formula & space group & case & functional & WF [eV] \\
\hline
trigonal Ce15C6N5O4 & P-3m1, No. 164 & (0001) face & ML-r2SCAN & 3.23 \\
trigonal GaNi2Ge2 & P-3m1, No. 164 & (10-12) face & ML-r2SCAN & 4.65 \\
tetragonal RhWTi2 & P4/mmm, No. 123 & (102) face & ML-r2SCAN & 4.52 \\
rhombohedral Ti4Zr4N & R-3m, No. 166 & (0001) face & ML-r2SCAN & 4.27 \\